# Learned estimates of DFT results for possibly hypothetical materials (not calculations)

amorphous Te49Ge21Si17Ga13 was studied in ML-HSE06 (remark: a learned potential made the glass), where its predicted gap without tail states equals 1.52 eV.

amorphous Ge84Sc16 oxynitride with 33% N was studied in ML-HSE06 (remark: a learned potential made the glass), where its predicted gap with tail states equals 3.61 eV.

amorphous Si0.89Sr0.11O1.19N0.46 was studied in ML-r2SCAN (remark: a learned potential made the glass), where its predicted gap with tail states equals 3.53 eV.

amorphous GeO2-Ta2O5-Al2O3 (molar ratio 62.1:22.8:15.2) was studied in ML-HSE06 (remark: a learned potential made the glass), where its predicted gap with tail states equals 4.85 eV.

amorphous Ta2O5-Al2O3-MgO-SiO2 (molar ratio 30.4:17.8:29.6:22.2) was studied in ML-HSE06 (remark: a learned potential made the glass), where its predicted gap with tail states equals 4.99 eV.

Within ML-r²SCAN+D3, amorphous Se48Te32Ge20 (remark: a learned potential made the glass) is found to have a predicted gap without tail states of 1.33 eV.

amorphous As77Sc23 oxynitride with 35% N was studied in ML-HSE06 (remark: a learned potential made the glass), where its predicted gap with tail states equals 3.42 eV.

Within ML-r2SCAN, amorphous Al2O3-La2O3-SiO2 (14 mol% La2O3 and 13.1 mol% SiO2, balance Al2O3) (remark: a learned potential made the glass) is found to have a predicted gap with tail states of 4.17 eV.

Within ML-r²SCAN+D3, amorphous S81Ge13As6 (remark: a learned potential made the glass) is found to have a predicted gap without tail states of 2.41 eV.

amorphous Si84Y11Ta5 oxide was studied in ML-r2SCAN (remark: a learned potential made the glass), where its predicted gap with tail states equals 4.59 eV.

amorphous Ta69S31 oxide was studied in ML-HSE06 (remark: a learned potential made the glass), where its predicted gap with tail states equals 4.51 eV.

Within ML-HSE06, amorphous SiO2-Al2O3-Ta2O5 (molar ratio 56.1:24.5:19.4) (remark: a learned potential made the glass) is found to have a predicted gap with tail states of 4.95 eV.

amorphous Al-Si-Sr-O-N (cation ratio Al:Si:Sr = 60:31:9, N/(N+O) = 0.33) was studied in ML-r2SCAN (remark: a learned potential made the glass), where its predicted gap with tail states equals 3.26 eV.

amorphous Te67Ga25Ge8 was studied in ML-HSE06 (remark: a learned potential made the glass), where its predicted gap without tail states equals 1.41 eV.

amorphous As50Si5Se29Ge16 was studied in ML-HSE06 (remark: a learned potential made the glass), where its predicted gap without tail states equals 1.83 eV.

Within ML-HSE06, amorphous Te0.85Al0.15O1.6N0.22 (remark: a learned potential made the glass) is found to have a predicted gap with tail states of 3.16 eV.

amorphous Si0.53Al0.47O1.59N0.12 was studied in ML-HSE06 (remark: a learned potential made the glass), where its predicted gap with tail states equals 4.99 eV.

amorphous S50As44Te6 was studied in ML-HSE06 (remark: a learned potential made the glass), where its predicted gap without tail states equals 2.34 eV.

amorphous SiO2-MgO-TiO2 (molar ratio 61:34:5) was studied in ML-HSE06 (remark: a learned potential made the glass), where its predicted gap with tail states equals 4.67 eV.

Within ML-r²SCAN+D3, amorphous Te79As21 (remark: a learned potential made the glass) is found to have a predicted gap without tail states of 0.89 eV.

amorphous S51Sr29Ta20 oxynitride with 37% N was studied in ML-HSE06 (remark: a learned potential made the glass), where its predicted gap with tail states equals 3.58 eV.

amorphous Te82Ga12As6 was studied in ML-HSE06 (remark: a learned potential made the glass), where its predicted gap without tail states equals 1.20 eV.

amorphous Si-Ti-Ta-O-N (cation ratio Si:Ti:Ta = 93:3:4, N/(N+O) = 0.06) was studied in ML-HSE06 (remark: a learned potential made the glass), where its predicted gap with tail states equals 4.33 eV.

Within ML-HSE06, amorphous S66Ga18Ge16 (remark: a learned potential made the glass) is found to have a predicted gap without tail states of 2.84 eV.